Approximate values from a learned model for real and hypothetical materials.

Ba₃Te₂Se in #194, (101̄0) surface plane by ML-r²SCAN+rVV10 -> ionization potential (IP) 4.43 eV
ZnAgRhLa₂ in #11 by ML-DFT-r2SCAN -> bulk modulus K 59 GPa
germanium selenide monolayer on a titanium ditelluride electrode by ML-r²SCAN+rVV10 -> unrelaxed work of adhesion 0.33 J m-2
Sc2Ag15Pd14 in C2/m by ML-DFT-r2SCAN -> bulk modulus K 133 GPa